Rough figures, taken from calculations and perturbed at random

Within approximate HSE, a nearest-neighbor Mg$_\text{Hf}$–Ta$_\text{Hf}$ pair in HfO$_2$ [Pca2$_1$] is found to have an E$_b$ (energy released on pairing) for Mg$_\text{Hf}$[2−] + Ta$_\text{Hf}$[0] -> (Mg$_\text{Hf}$–Ta$_\text{Hf}$)[2−] of -0.4 eV.
A nearest-neighbor N$_\text{O}$–Y$_\text{Zr}$ pair in monoclinic ZrO$_2$ [P2$_1$/c] was studied in approximate HSE (remark: N_O–Y_Zr(+6) has rearranged away from the named sites; the host may rearrange around N_O–Y_Zr(+6); N_O–Y_Zr(+6) may not be converged; the host may rearrange around Y_Zr(+1)), where its E$_b$ (energy released on pairing) for Fermi level at the host's own trapped hole's level equals 1.14 eV.
A nearest-neighbor C$_\text{Si}$–H$_\text{i}$ pair in 3C-SiC [F$\bar{4}$3m] was studied in approximate HSE, where its E$_b$ (energy released on pairing) for neutral defects equals 2.63 eV.
A nearest-neighbor Be$_\text{Ga}$–V$_\text{Ga}$ pair in β-Ga$_2$O$_3$ was studied in approximate HSE (remark: Be_Ga–v_Ga can rearrange into a lower defect; the host may rearrange around v_Ga(-2); v_Ga can rearrange into a lower defect), where its E$_b$ (energy released on pairing) for Be$_\text{Ga}$[−] + V$_\text{Ga}$[2−] -> (Be$_\text{Ga}$–V$_\text{Ga}$)[3−] equals -0.18 eV.